| compound | symmetry | case | theory | remark | result |
|---|---|---|---|---|---|
| RhRa2 | I4/mcm | - | ML-r²SCAN | - | width of the photon-energy range with hyperbolic dispersion 0.000 eV |
| C5Fe2Ta | I4/mmm | - | ML-r²SCAN | - | magnetic polarization J 0.000 T |
| intermetallic ScAu5 | P-62m | - | ML-r²SCAN | - | ε_2 at 1 eV excluding the intraband (Drude) term 26.2 |
| Sc2Ni7O10 (scandium nickel oxide) | C2/c | - | ML-r²SCAN+U | - | logarithmic volume derivative of the magnetic moment 0.12 |
| Y2MnO4 (yttrium manganese oxide) | Cmc21 | - | ML-r²SCAN | - | stiffness coefficient c33 224 GPa |
| BeCdSb4Si2 | I-42m | - | ML-r²SCAN+rVV10 | - | volume per atom 27.2 Å^3/atom |
| HoMnO4 | P21/c | - | ML-r²SCAN | 4f moments left out | energy of the lowest non-ferromagnetic order relative to the ferromagnetic state 2 meV per magnetic atom |
| Ta2Sr2GaC3 (tantalum strontium gallium carbide) | P63/mmc | - | ML-r²SCAN | - | volume per atom 17.9 Å^3/atom |
| C2MgSi2 | R-3m | B incorporated on the C sublattice | ML-HSE06 | further charges may be stable | (0/-) level's depth below the conduction band minimum 1.52 eV |
| ScMn7 | Fm-3m | - | ML-r²SCAN | - | compressional wave velocity 4.88 km s⁻¹ |
| Al10Ga2Rh5Ru5Y2 | Pc | - | ML-r²SCAN | - | ε_2 at 1 eV excluding the intraband (Drude) term 28.7 |
| intermetallic YScPt6 | P4/mmm | - | ML-r²SCAN | - | stiffness coefficient c33 283 GPa |